Estimates for ideal, clean interfaces

{"formula": "cubic AuZn(111)/cubic Li2Te(111)", "xc": "estimated r2SCAN+rVV10", "remark": "this method failed a lab check: work of separation", "interface separation energy [J/m²]": 1.01}
{"formula": "R-3m Ti8C5(01-12) on I-42d CdSnAs2(100)", "xc": "estimated r2SCAN+rVV10", "remark": "this method failed a lab check: work of separation", "interface separation energy [J/m²]": 1.8}
{"formula": "cubic ZnSe(111)B/cubic PbTe(111)", "xc": "estimated r2SCAN+rVV10", "interface separation energy [J/m²]": 0.66}
{"formula": "ε-Cu15Si4(110)/cubic AlP(110)", "xc": "estimated r2SCAN+rVV10", "remark": "this method failed a lab check: work of separation", "interface separation energy [J/m²]": 1.77}
{"formula": "Fm-3m TiC(100) on P2/c MgWO4(010)", "xc": "estimated r2SCAN+rVV10", "remark": "this method failed a lab check: work of separation", "interface separation energy [J/m²]": 0.58}
{"formula": "tetragonal Ti4O5(100)/orthorhombic Pd3Te2(110)", "xc": "estimated r2SCAN+rVV10", "interface separation energy [J/m²]": 2.51}
{"formula": "NaCl-type InTe(100)/tetragonal Y2BiO2(001)", "xc": "estimated r2SCAN+rVV10", "interface separation energy [J/m²]": 1.98}
{"formula": "cubic HoTl(100)/TaN(10-11) [P-6m2]", "xc": "estimated r2SCAN+rVV10", "interface separation energy [J/m²]": 3.57}
{"formula": "I4/mmm CaO2(001) on Pm-3m SrZrO3(100)", "xc": "estimated r2SCAN+rVV10", "interface separation energy [J/m²]": 0.81}
{"formula": "P4/mmm TaRu(101) on R-3m SnSb2Te4(0001)", "xc": "estimated r2SCAN+rVV10", "remark": "this method failed a lab check: work of separation", "interface separation energy [J/m²]": 1.51}
{"formula": "tetragonal FePt(001)/hexagonal AlB2(10-11)", "xc": "estimated r2SCAN+rVV10", "interface separation energy [J/m²]": 5}
{"formula": "tetragonal Ba4As2O(001)/tetragonal Cu2CdSnS4(001)", "xc": "estimated r2SCAN+rVV10", "interface separation energy [J/m²]": 0.84}
{"formula": "fluorite-type DyH2(110)/monoclinic Nb2Se(001)", "xc": "estimated r2SCAN+rVV10", "interface separation energy [J/m²]": 1.39}
{"formula": "Cu(111)/C49-structured ZrSi2(001)", "xc": "estimated r2SCAN+rVV10", "remark": "this method has passed no lab check, and failed one on pairs that react", "work of interfacial separation per unit area [J/m²]": 2.8}
{"formula": "Fm-3m VH2(111) on Fm-3m SnF3(111)", "xc": "estimated r2SCAN+rVV10", "remark": "this method failed a lab check: work of separation", "interface separation energy [J/m²]": 1.08}
{"formula": "tetragonal BaNb4O6(100)/cubic NbO(100)", "xc": "estimated r2SCAN+rVV10", "interface separation energy [J/m²]": 5.09}
{"formula": "rhombohedral GeTe(11-20)/rhombohedral BaGeF6(01-12)", "xc": "estimated r2SCAN+rVV10", "interface separation energy [J/m²]": 0.27}
{"formula": "fcc Cu(110)/orthorhombic HfSi2(021)", "xc": "estimated r2SCAN+rVV10", "interface separation energy [J/m²]": 3.01}
{"formula": "Pm-3m TaIr3(110) on P63/mmc MoS2(0001)", "xc": "estimated r2SCAN+rVV10", "remark": "this method failed a lab check: work of separation", "interface separation energy [J/m²]": 2.04}
{"formula": "Pbam Y4C5(110) on Im-3m K(111)", "xc": "estimated r2SCAN+rVV10", "interface separation energy [J/m²]": 0.74}
{"formula": "cubic Pd13Te3(111)/hexagonal V2AlC(0001)", "xc": "estimated r2SCAN+rVV10", "interface separation energy [J/m²]": 4.34}
{"formula": "NiAl(110)/scheelite-structured CaMoO4(001)", "xc": "estimated r2SCAN+rVV10", "remark": "this method failed a lab check: a work of adhesion's change between two substrates", "work of interfacial separation per unit area [J/m²]": 0.8}
{"formula": "Fm-3m KI(110) on Fm-3m KH(100)", "xc": "estimated r2SCAN+rVV10", "interface separation energy [J/m²]": 0.2}
{"formula": "P63/mmc Zr(10-10) on Pmmn CuTe(001)", "xc": "estimated r2SCAN+rVV10", "interface separation energy [J/m²]": 2.1}
{"formula": "trigonal Sc2C(0001)/AlB2-type YbSi2(10-11)", "xc": "estimated r2SCAN+rVV10", "interface separation energy [J/m²]": 2.2}
{"formula": "P63/mmc Hf(10-11) on P63/mmc Cd(10-11)", "xc": "estimated r2SCAN+rVV10", "interface separation energy [J/m²]": 2.97}
{"formula": "fluorite-type RaF2(111)/cubic ZnS(110)", "xc": "estimated r2SCAN+rVV10", "interface separation energy [J/m²]": 0.8}
{"formula": "orthorhombic perovskite YScO3(100)/cubic ZnSe(110)", "xc": "estimated r2SCAN+rVV10", "interface separation energy [J/m²]": 1.18}
{"formula": "pyrochlore Bi2Ir2O7(111)/hexagonal NdGa2(0001)", "xc": "estimated r2SCAN+rVV10", "interface separation energy [J/m²]": 4.41}
{"formula": "A15 W(110)/B1 KF(100)", "xc": "estimated r2SCAN+rVV10", "remark": "this method failed a lab check: work of separation", "interface separation energy [J/m²]": 0.66}
{"formula": "cubic TiRu(100)/α-W(110)", "xc": "estimated r2SCAN+rVV10", "interface separation energy [J/m²]": 5.3}
{"formula": "B2 PrCd(100)/cubic PtAl(100)", "xc": "estimated r2SCAN+rVV10", "interface separation energy [J/m²]": 2.71}